Values estimated by a neural network for materials that may not exist

Calculations on the IrTe2–monolayer ZrNCl interface with ML-r2SCAN+rVV10 yield a unrelaxed work of separation of 0.2 J/m².
Calculations on monolayer SnSe on Sc(0001) with ML-r2SCAN+rVV10 yield a unrelaxed work of separation of 4.2 J/m².